Machine-learning estimates for real and hypothetical materials

the Cd (10-10)/monolayer PtS2 junction was studied in ML-r2SCAN+rVV10 with HSE06 band edges (remark: this method failed a lab check), where its n-type Schottky barrier equals 0.72 eV. Mn3Sn2B2 (Cmmm) was studied in ML-r2SCAN, quasi-harmonic to first order, where its average linear CTE at room temperature (r2SCAN) equals 15.5 ×10⁻⁶ K⁻¹. Within ML-DFT (r2SCAN), a-Si-Y-La-O-N (cation ratio Si:Y:La = 46:29:25, N/(N+O) = 0.4) (remark: a learned potential made the glass) is found to have a formation energy of -2.61 eV per atom. Within ML-DFT (r2SCAN), Zr4Nb12B3C (P3m1) is found to have a predicted E_gap of 0.00 eV. Within ML-r2SCAN+rVV10, Y2ZrGeTe6 (P2) is found to have an electron band mass of 0.70 m₀. Within ML-DFT (r2SCAN), MnPSe3 (R-3) is found to have a bulk elastic modulus of 22.2 GPa. Within ML-hybrid DFT (HSE06), the (110) facet of RbFeF4 (P4/mbm) (from the bulk band edges) is found to have an ionization energy of 8.91 eV. Within ML-DFT (r2SCAN), ordered Al0.5Ga0.5AgTeS (I-42m) is found to have a heat of formation of -0.52 eV per atom. Hf3BN5 (P21/c) was studied in ML-r2SCAN+rVV10, where its heat of formation equals -1.75 eV per atom. Within ML-r2SCAN with HSE06's shift, a-ZrTiMgHfOx (Zr:Ti:Mg:Hf = 38:33:14:15) (remark: a learned potential made the glass; this method failed a lab check) is found to have a predicted Eg (Tauc) of 4.38 eV. a-Ge–Si–S (50 at.% Ge, 4 at.% Si and 46 at.% S) was studied in ML-r2SCAN+D3 (remark: a learned potential made the glass), where its formation energy equals -0.16 eV per atom. Within ML-r2SCAN+rVV10, amorphous Ge36Te32Se32 (remark: a learned potential made the glass) is found to have an elastic modulus (E) of 20.8 GPa. InMo(AsO4)2 (P21/m) was studied in ML-r2SCAN+U, where its bulk elastic modulus equals 58 GPa. amorphous Ta69Sr19Al12 oxide was studied in ML-DFT (r2SCAN) (remark: a learned potential made the glass), where its predicted E_gap (incl. tail states) equals 3.80 eV. Within ML-DFT (r2SCAN), Mg4GaAsRu4 (P4/mbm) is found to have a predicted E_gap of 0.00 eV. Within ML-DFT (r2SCAN), copper containing dissolved titanium at 750 kelvin is found to have an intergranular segregation free energy of -0.43 eV.